Calculated results with some random noise added

compound & symmetry & system & method & remark & result \\
\hline
monoclinic HfO2 & - & fluorine at an oxygen site paired with a strontium atom occupying a hafnium site & approximate HSE06 & the host may rearrange around F_O–Sr_Hf(+1); the host may rearrange around Sr_Hf(0) & pair binding energy (F_O(+1) + Sr_Hf(0) → F_O–Sr_Hf(+1)) 0.32 eV \\
wurtzite GaN & P63mc & P on the N sublattice and the Ge_Ga substitutional defect on neighbouring sites & approximate HSE06 & - & defect-pair binding energy for Ge_Ga(+1) + P_N(0) → Ge_Ga–P_N(+1) 0.1 eV \\